Properties predicted by machine learning for known or invented materials (not first-principles results)

ML-r2SCANh run on CaHg3Ti4O12 in No. 146 finished: optical dielectric constant = 6.23
ML-r2SCAN run on Li3BeHg2Sb3 in No. 216 finished: ε_elec from r2SCAN = 16.8
ML-r2SCAN run on TlAlO3 in C2 finished: ε_elec from r2SCAN = 4.33
ML-HSE06 run on Ba2CuPuO6 in No. 87 finished: optical dielectric constant = 5.05
ML-r2SCAN0 run on Ca3ZnTe4 in P-43m finished: optical dielectric constant = 4.31
ML-HSE06, on the structure from r2SCAN run on Fr3Rb2IO6 in P41 finished: electronic contribution to the relative permittivity at the HSE06 level = 3.00
ML-HSE06 run on Cd2Fe(PO4)2 in No. 2 finished: optical dielectric constant = 3.03
ML-r2SCAN run on NaSrVO4 in No. 82 finished: ε_elec from r2SCAN = 3.02
ML-HSE06 run on lanthanum oxyhydride (LaHO) in No. 129 finished: optical dielectric constant = 4.36
ML-PBE0 run on Cs3NbO4 in P63mc finished: optical dielectric constant = 2.63
ML-r2SCAN run on Mg3Sb2O8 in No. 64 finished: ε_elec from r2SCAN = 3.25
ML-HSE06, on the structure from r2SCAN+U run on Li3Co2GaO6 in C2/m finished: optical dielectric constant = 4.25